A fitted model's guesses for known or invented materials (not calculations):

formula, space group, case, method, remark, result
Hf5Sn3/GaN(0001) Schottky contact, -, -, ML-r2SCAN with HSE06 band edges, this method failed a lab check, electron barrier 0.36 eV
Ca2N/1L-MoSSe (Se side down) contact, -, -, ML-r2SCAN+rVV10 with HSE06 band edges, this method failed a lab check, electron barrier 0.44 eV
R32 Ni3Se2(01-12) on Fd-3m Ge(100), -, -, ML-r2SCAN+rVV10, this method failed a lab check, work of separation 1.48 J/m²
Pb(SeO4)2, C2/c, -, ML-r²SCAN, -, electronic permittivity by r2SCAN 3.38
orthorhombic SmNiO3, Pnma, -, ML-r2SCAN+U, 4f levels left out, predicted band gap 0.00 eV
orthorhombic BaLaIr2O6, Imm2, -, ML-r²SCAN, -, plasma frequency 1.95 eV
Rb3Cu5O4, P21/c, (20-1) surface, an ML model of the study of adsorption in HSE06+D4 (starting from r2SCAN's structures), -, adsorption energy of F by HSE06+D4 -0.59 eV
monoclinic Sr2Bi2O2Se3, C2/m, "N substituting for Se, at the chemical potential limit most favorable to the defect", ML-r2SCAN with HSE06 band edges, further charges may be stable, formation energy with Fermi level in mid gap 2.84 eV
amorphous TiO2/Al2O3-doped SiO2 (9.5 mol% TiO2 and 5.8 mol% Al2O3), -, -, ML-r²SCAN, a learned potential made the glass, formation energy -2.95 eV/atom
CaZrNi10, Pmmm, -, ML-r²SCAN, -, plasma frequency 3.97 eV
tetragonal Zn2BaO(SeO4)2, I4cm, "(310)-oriented surface, from the bulk band edges", ML-r2SCAN+U, -, ionization potential 7.55 eV
monoclinic C6H10N8Se2, C2/c, -, ML-r2SCAN+rVV10, -, electron effective mass 4.4 m_e
PtO (2L), -, -, ML-r2SCAN+rVV10, this method failed a lab check, work of separation 0.528 J/m²
Au(110)/1L-GeS contact, -, -, ML-r2SCAN+rVV10, -, unrelaxed work of separation 1.08 J/m²
AgInP2Se6 (2L), -, -, ML-r2SCAN+rVV10, this method failed a lab check, work of separation 0.266 J/m²
hexagonal HfSeS, P-6m2, "neutral Hf vacancy, Hf-rich", ML-r2SCAN+rVV10, -, formation energy 7.43 eV
Cs2LiAlF6, Fm-3m, -, ML-HSE06, -, formation energy -3.26 eV/atom
Cu host with In solute at T = 900 K, -, -, ML-r²SCAN, -, free energy of segregation to grain boundaries -0.54 eV
AuSb2/InGaP2(110) Schottky contact, -, -, ML-r²SCAN, -, interface energy 0.63 J/m²
Ca2InO3Br, P4/nmm, -, ML-r²SCAN, -, electron effective mass 0.39 m_e
Ag3Ge5P6, I-43m, Ho on Ag's site, "an ML model of the study of a defect (r2SCAN+rVV10, against HSE06's band edges)", further charges may be stable, "defect's formation energy in mid-gap, under the growth that favours it 2.35 eV"
C13H11Al3O2Bi, P-1, -, ML-HSE06, -, predicted band gap 2.17 eV
amorphous Zn59In23Ni18 oxide, -, -, ML-r2SCAN+rVV10, a learned potential made the glass, density 5.96 g/cm³
trigonal Li2BaMnV2O8, P-3, (0001)-oriented surface, ML-r2SCAN+U, -, ionization potential 4.32 eV